Surrogate-model predictions

At the ML-predicted r2SCAN+rVV10 level, a hexagonal La(0001)/PbTe(110) stack (remark: this method failed a lab check: work of separation) shows a work of separation of 1.6 J m-2.

According to ML-predicted r2SCAN+rVV10, an YbIn(110)/TlInS2(10-12) stack (remark: this method failed a lab check: work of separation) has a work of separation of 1.33 J m-2.

According to ML-predicted r2SCAN+rVV10, a fcc Co(110)/CoSn2(100) stack has a work of separation of 2.81 J m-2.

At the ML-predicted r2SCAN+rVV10 level, Fd-3m ScNi2(111) on Pm-3m LiTl(100) shows a work of separation of 2.16 J m-2.

At the ML-predicted r2SCAN+rVV10 level, a PbTe(110)/KCl(110) stack shows a work of separation of 0.54 J m-2.

According to ML-predicted r2SCAN+rVV10, a PrHg(110)/hexagonal Co(0001) stack has a work of separation of 3.02 J m-2.

At the ML-predicted r2SCAN+rVV10 level, a TaRu(110)/MgAu(110) stack shows a work of separation of 3.22 J m-2.

At the ML-predicted r2SCAN+rVV10 level, a ScPt3(100)/InP(110) stack (remark: this method failed a lab check: work of separation) shows a work of separation of 2.64 J m-2.